Machine-learning estimates, not calculations

Within ML-r2SCAN, Li_Ni with a neighbouring V_Ni in NiSi (orthorhombic) is found to have a migration barrier of 2.22 eV.

Within ML-predicted r2SCAN, vacancy-mediated Hf_C (V_C partner) [+4] in 3C-SiC is found to have a rate-limiting migration barrier of 5.76 eV.

Diffusing Ga interstitials with charge +1 in zinc-blende ZnTe was studied in ML-predicted HSE06, where its hopping barrier for long-range diffusion equals 1 eV.

The Se_O–V_O complex carrying total charge 0 in bixbyite Sc2O3 was studied in surrogate r2SCAN, where its migration barrier equals 2.96 eV.

Within ML-estimated r2SCAN, F on interstitial sites, q = -1 in zinc-blende CdTe is found to have a kinetic barrier to long-range diffusion of 0.92 eV.

Mobile interstitial Mn carrying total charge +3 in C (diamond-cubic) was studied in estimated HSE06, where its energy barrier for diffusion (excluding formation) equals 2.19 eV.

Br substituting O and migrating via a O vacancy with charge +3 in polar orthorhombic HfO2 was studied in ML-predicted r2SCAN, where its migration barrier equals 1.94 eV.

Within surrogate HSE06, Hf_i in the +2 charge state in LiTaO3 [R3c] (rhombohedral) is found to have an activation energy for migration of 1.75 eV.

The interstitial N atom, q = -1 in HfZrO4 [Pc] (ordered ferroelectric) was studied in estimated HSE06, where its migration barrier equals 1 eV.

Within surrogate HSE06, Sc_int^+3 in SnO2 (rutile) is found to have a migration energy of 0.6 eV.

Within estimated r2SCAN, the Ta interstitial carrying total charge +2 in SiGe, ordered as zinc blende (the real alloy is random) is found to have a hopping barrier for long-range diffusion of 2.16 eV.

Be_int(0) in bulk 2H-WSe2 was studied in surrogate HSE06, where its activation energy for migration equals 1.07 eV.

Ti on interstitial sites, q = +3 in orthorhombic Si2N2O was studied in estimated r2SCAN, where its kinetic barrier to long-range diffusion equals 0.98 eV.

Ru in interstitial configuration in charge state +3 in HfSiO4 (zircon-type) was studied in ML-estimated HSE06, where its diffusion barrier equals 1.42 eV.

Si_i(+2) in GaSb (zinc-blende) was studied in ML-r2SCAN, where its rate-limiting migration barrier equals 0.91 eV.

Within estimated HSE06, mobile interstitial Be in charge state +2 in CaF2 [Fm-3m] (fluorite-type) is found to have a migration barrier of 0.89 eV.

Ta_Ge bound to a nearest-neighbour Ge vacancy in charge state +1 in Ge (diamond-cubic) was studied in ML-r2SCAN, where its migration barrier equals 1.51 eV.

Within ML-r2SCAN, Pd interstitial, q = +2 in garnet Y3Al5O12 is found to have a long-range migration barrier of 0.9 eV.

Sb migration by the interstitial mechanism in TiO2 [I41/amd] (anatase, charge -1) was studied in surrogate r2SCAN, where its rate-limiting migration barrier equals 1.05 eV.

Within surrogate r2SCAN, the Sb_W–V_W complex in W (bcc) is found to have a rate-limiting migration barrier of 2.31 eV.

Within surrogate r2SCAN, Ta substituting Y and migrating via a Y vacancy in charge state -2 in rhombohedral YOF is found to have a long-range migration barrier of 3.35 eV.

The -1 state of the Ga_S-V_S pair in ZnS [F-43m] (zinc-blende) was studied in ML-predicted HSE06, where its migration barrier equals 2.52 eV.

Vacancy-mediated Re diffusion in ZrN [Fm-3m] (rock-salt, on N's site, paired with a vacancy of N) was studied in ML-predicted r2SCAN, where its long-range migration barrier equals 3.99 eV.

Mobile interstitial As [-1] in SnO [P4/nmm] (tetragonal) was studied in ML-estimated r2SCAN, where its hopping barrier for long-range diffusion equals 0.94 eV.

N migration by the interstitial mechanism in MgO [Fm-3m] (rock-salt, charge -3) was studied in estimated r2SCAN, where its diffusion barrier equals 2.2 eV.

Within ML-predicted r2SCAN, the interstitial Nb atom, q = +3 in Al2O3 (corundum) is found to have a hopping barrier for long-range diffusion of 3.47 eV.

Ta migration by the interstitial mechanism in BAs [F-43m] (zinc-blende, charge +3) was studied in ML-predicted r2SCAN, where its migration barrier equals 2.53 eV.

Within ML-predicted r2SCAN, Cl_P + V_P complex with charge +1 in zinc-blende InP is found to have a migration barrier of 2.2 eV.

Interstitial Zr carrying total charge +2 in GaP (zinc-blende) was studied in ML-r2SCAN, where its migration enthalpy equals 1.73 eV.

Within surrogate r2SCAN, migration of interstitial C in La2O3 [P-3m1] (hexagonal, charge +2) is found to have a hopping barrier for long-range diffusion of 1.31 eV.

Vacancy-mediated germanium diffusion in TaC [Fm-3m] (rock-salt, on Ta's site, paired with a vacancy of Ta) was studied in ML-estimated r2SCAN, where its migration barrier equals 4.4 eV.

H interstitial [-1] in GaN [P63mc] (wurtzite) was studied in ML-r2SCAN, where its migration barrier equals 1.65 eV.